ML-RPBE predicts that a tetragonal Al₂Ba₃O₆(001) slab (I4/mmm) has an adsorption energy of atomic oxygen at the GGA-RPBE level of 2.6 eV. ML-r2SCAN meta-GGA predicts that the (111) surface of Pd16Se7 (P-1) has a H adsorption energy (r2SCAN) of -0.3 eV. an ML model of the study of adsorption in HSE06 (starting from r²SCAN's structures) gives the (0001) surface of SnAu6Te (R3m) an energy of adsorption of OH from the Heyd–Scuseria–Ernzerhof (HSE06) functional of 0.9 eV. an ML model of the study of adsorption in HSE06 (starting from r²SCAN's structures) predicts that a rhombohedral Pt₃Ni₂(0001) slab (R3̄m) has an adsorption energy E_ads of O at the HSE06 level of 2.4 eV. an ML model of the study of adsorption in HSE06+D4 (starting from r²SCAN's structures) gives the (20-21) surface of IrB3 (P-6m2) a ΔE_ads of Cl (HSE06-D4) of -1.6 eV. ML-r2SCAN meta-GGA predicts that a trigonal Bi₂AuNi(101̄0) slab (P3̄m1) has a r²SCAN adsorption energy of NH₃ of -0.5 eV. ML-RPBE predicts that an orthorhombic PdY₂La(130) slab (Cmcm) has an energy of adsorption of COOH (GGA-RPBE) of -2.6 eV. an ML model of the study of adsorption in HSE06+D4 (starting from r²SCAN's structures) predicts that an orthorhombic TiScN(101) slab (Pnma) has a ΔE_ads of N (HSE06-D4) of -3.3 eV. ML-r2SCAN meta-GGA predicts that the (110) surface of CoHf (P213) has a H adsorption energy (r2SCAN) of -1.0 eV. an ML model of the study of adsorption in HSE06 (starting from r²SCAN+rVV10's structures) gives a hexagonal AgK₄CsP₂(101̄0) slab (P6₃/mmc) an adsorption energy E_ads of S at the HSE06 level of -1.5 eV. ML-RPBE gives a rhombohedral GaZnSb₂Te₄Se(101̄4) slab (R3̄m) an adsorption energy of atomic oxygen at the GGA-RPBE level of 1.0 eV. ML-RPBE predicts that an orthorhombic Sn₉Ni₂In₃ScZr₃(010) slab (Cmmm) has an adsorption energy of atomic carbon at the GGA-RPBE level of 3.1 eV.